1. Pd4CoO5 [Ama2]: ML-r²SCAN+U atomic volume 12 Å³ per atom